# ML estimates for possibly hypothetical materials

1. W2B contact on AlGaN2 (0001): ML-r²SCAN with HSE06 band edges (remark: this method failed a lab check) electron barrier 1.45 eV
2. Ni2Ga3 contact on diamond (110): ML-r²SCAN with HSE06 band edges (remark: this method failed a lab check) electron barrier 4.26 eV
3. Sc3Si5 on ZnO(0001): ML-r²SCAN with HSE06 band edges (remark: this method failed a lab check) electron barrier -0.60 eV
4. HfZn2 contact on InAs (001): ML-r²SCAN with HSE06 band edges (remark: this method failed a lab check) electron barrier -0.45 eV
5. HfSi2 contact on 6H-SiC (000-1): ML-r²SCAN with HSE06 band edges (remark: this method failed a lab check) electron barrier 1.45 eV
6. ScSb contact on AlGaN2 (0001): ML-r²SCAN with HSE06 band edges (remark: this method failed a lab check) electron barrier 1.61 eV
7. PtGe contact on CdTe (001): ML-r²SCAN with HSE06 band edges (remark: this method failed a lab check) electron barrier 0.42 eV
8. NbB2 contact on F-terminated diamond (001): ML-r²SCAN with HSE06 band edges (remark: this method failed a lab check) electron barrier 1.08 eV
9. Au3Cu on BeTe(110): ML-r²SCAN with HSE06 band edges (remark: this method failed a lab check) electron barrier 1.81 eV
10. BaGe contact on 6H-SiC (000-1): ML-r²SCAN with HSE06 band edges (remark: this method failed a lab check) electron barrier 1.94 eV
11. Re contact on GaN (000-1): ML-r²SCAN with HSE06 band edges (remark: this method failed a lab check) electron barrier 0.84 eV